Estimates for ideal, clean interfaces

film of trigonal CdAs2O6 (10-11) on tetragonal HgCdTe2 (100) [zincblende (110)] by ML-predicted r²SCAN+rVV10 => work of interfacial separation 0.48 J/m2